Nb2 Ni1 O10 Ti2 in P21/c, No. 14 by ML-hybrid DFT (HSE06) => electronic permittivity 5.32
Na2 O7 P2 Sr1 in P-1, No. 2 by ML-DFT (r2SCAN) => electronic permittivity 2.41
Hf1 N4 Zn2 Zr1 in Pc, No. 7 by ML-DFT (r2SCAN) => electronic permittivity by r2SCAN 7.30
Pb2Ti4Se9F2 in C2/m by ML-DFT (r2SCAN) => electronic permittivity 12.9
K2Ca6Nb3V3Si3O28 in P-1 by ML-r²SCAN and HSE06 => electronic permittivity 3.19
In4 S3 Se1 in P63/mmc, No. 194 by ML-DFT (r2SCAN) => electronic permittivity by r2SCAN 6.54
Ba3 La4 O9 in R32, No. 155 by ML-hybrid DFT (HSE06) => electronic permittivity 3.75
KNa2BN2 in Cm by ML-DFT (r2SCAN) => electronic permittivity by r2SCAN 3.01
O4 Sr2 V1 in Pnma, No. 62 by ML-hybrid DFT (HSE06) => electronic permittivity 3.37
La4Bi2Te3 in P-3m1 by ML-DFT (r2SCAN) => electronic permittivity by r2SCAN 10.9
C14H9F3N3 in P-1, No. 2 by ML-DFT (r2SCAN) => electronic permittivity 3.00
Al1 Lu1 O3 in Pm-3m, No. 221 by ML-DFT (r2SCAN) => electronic permittivity 4.21